# Approximate values from a learned model for real and hypothetical materials (not calculations)

[ML-DFT-r2SCAN] Y3Ag2Al [P4/mmm]: intraband plasma frequency = 3.63 eV
[ML-DFT-r2SCAN] Ni6Ge2B [P-62m]: intraband plasma frequency = 3.81 eV
[ML-DFT-r2SCAN] Sr₂PdAuAl₄ [Amm2, orthorhombic]: intraband plasma frequency = 4.27 eV
[ML-DFT-r2SCAN] MgPd₂Sn₂ [P3̄m1, trigonal]: intraband plasma frequency = 5.10 eV
[ML-DFT-r2SCAN] Ti₂CuSi₂ [C2/m, monoclinic]: intraband plasma frequency = 2.85 eV
[ML-DFT-r2SCAN] YCd [Pm3̄m, cubic]: Drude plasma frequency calculated with r2SCAN = 4.32 eV
[ML-DFT-r2SCAN] LaTiC₁₂ [Fm3̄m, cubic]: intraband plasma frequency = 4.61 eV
[ML-DFT-r2SCAN] Y₅Rh₂Al [I4/mcm, tetragonal]: intraband plasma frequency = 2.29 eV
[ML-DFT-r2SCAN] Re2GaGe2Si [P4mm]: intraband plasma frequency = 3.25 eV
[ML-DFT-r2SCAN] Cu₃Ag₂Hg₂Au₄ [Pmma, orthorhombic]: intraband plasma frequency = 6.68 eV
[ML-DFT-r2SCAN] ScRh2Ga2 [P4/nmm]: intraband plasma frequency = 4.17 eV
[ML-DFT-r2SCAN] Y₃Pd₁₂Pt [P4/mmm, tetragonal]: intraband plasma frequency = 3.41 eV